1. NiRh<sub>2</sub>Al<sub>4</sub> [R-3m]: ML-r²SCAN modulus of elasticity in shear 80 GPa